Output of a DFT surrogate for possibly hypothetical materials (not simulated directly)

ML-r2SCAN+rVV10 run on monoclinic Y7Mn6Se20 (001) in P2/m finished: γ_surf = 0.5 J/m²
ML-r2SCAN with HSE06's shift run on amorphous Hf70Al30 oxynitride with 34% N (remark: a learned potential made the glass; this method failed a lab check) finished: estimated optical band gap Eg from the Tauc plot = 3.8 eV
ML-r2SCAN+U run on Ge2TeO6 in C2, at 300 K finished: lattice thermal conductivity without isotope scattering = 4 W/m-K
ML-r2SCAN+rVV10 run on amorphous HfLuSrON (31.7 at.% Hf, 3.4 at.% Lu, 2.2 at.% Sr, 47.1 at.% O and 15.7 at.% N) (remark: a learned potential made the glass) finished: material density = 9.4 g/cm^3
ML-r2SCAN run on omega-hafnium metal, W at infinite dilution finished: solution energy E_sol (elemental solute reference) = 1.3 eV
ML-r2SCAN run on cubic HfRuRhSn in F-43m finished: shear elastic modulus = 63 GPa
ML-HSE06 run on triclinic Ba20ZrBi2Sb9P3 in P-1 finished: estimated band gap Eg = 0.7 eV
ML-r2SCAN+rVV10 run on amorphous SiAlBaYON (25.3 at.% Si, 7.1 at.% Al, 4 at.% Ba, 3.2 at.% Y, 41.1 at.% O and 19.3 at.% N) (remark: a learned potential made the glass) finished: elastic modulus = 110 GPa
ML-r2SCAN+rVV10 with HSE06 band edges run on MgRh2O4(110)/NbFeSb(110) heterojunction finished: VBM of the film relative to the substrate = -1.0 eV
ML-r2SCAN with HSE06 band edges run on YCu5 on Si(110) (remark: this method failed a lab check) finished: electron Schottky barrier = 0.4 eV
ML-r2SCAN+rVV10 run on trigonal La12Co6Te in P-3m1, Vac_Te[0], tellurium chemical potential at its upper limit finished: defect formation enthalpy ΔHf = 4.0 eV
ML-r2SCAN with HSE06's shift run on amorphous indium titanium tantalum tellurium oxide (In0.53Ti0.18Ta0.17Te0.12O1.82) (remark: a learned potential made the glass; this method failed a lab check) finished: estimated optical band gap Eg from the Tauc plot = 3.8 eV
ML-r2SCAN+rVV10 run on amorphous La-Zr-O (cation ratio La:Zr = 79:21) (remark: a learned potential made the glass) finished: material density = 6.1 g/cm^3
ML-r2SCAN and r2SCAN+rVV10 run on N4O3S3 in R3m finished: static dielectric constant = 4.2
ML-r2SCAN+rVV10 run on Rb3SrI5 in P212121, (110) surface finished: ionization potential = 5.7 eV
ML-r2SCAN+U run on RuTiSnO6 in P42nm (remark: without LO-TO splitting) finished: top zone-centre optical mode = 784 cm⁻¹